ML-r²SCAN+rVV10 gives TiTa3S6 in Pmma a figure of merit ρ_0λ of 148 ×10⁻¹⁶ Ω m².

ML-r²SCAN+rVV10 gives triclinic C15H15F2TaO3 in No. 2 a m_dh* of 10 m_0.

ML-r²SCAN gives tetragonal niobium silver rhodium sulfide (NbAg10Rh7S18) in No. 88 a volume of 19 Å³/atom.

ML-r²SCAN gives Sc4Rh5Ga in P4/mmm a C44 of 64 GPa.

ML-r²SCAN gives orthorhombic intermetallic TmNaAl in No. 62 an A_U of 1.0.

ML-r²SCAN predicts that orthorhombic titanium chromium nitride (Ti4CrN2) in No. 63 has an imaginary part of the interband dielectric function at 2 eV of 22.

ML-r²SCAN gives LaRh12Pd6 in R-3m a r.m.s. Fermi speed of 2.7 ×10⁵ m/s.

ML-r²SCAN gives tetragonal strontium titanium oxide (SrTi2O4) in No. 98 a cohesive energy per atom of 6.4 eV/atom.

ML-r²SCAN shifted to the HSE06 gap predicts that monoclinic VThO4F in No. 4 has a maximum theoretical PV efficiency for a 0.5-micrometer-thick absorber (direct absorption only) of 0 %.

ML-r²SCAN gives monoclinic SmMoO5H in No. 14 (at 300 K) an upper cut-off frequency enclosing 90% of the integrated spectral thermal conductivity κ(ω) of 149 1/cm.

ML-r²SCAN shifted to the HSE06 gap predicts that rhombohedral copper cobalt sulfide (CuCoS2) in No. 160 has a n_⊥c (λ = 589 nm) of 4.9.

ML-r²SCAN gives SrYIrGa in P4/nmm an A_U of 1.7.